# Learned estimates of DFT results (not first-principles results)

(121) Li2Rh3Ge5 surface (space group #72); ML-DFT (r2SCAN); surface energy 1.02 J/m2
CsRaBiTeO6 (space group #131); ML-r2SCAN+rVV10; bulk modulus 124 GPa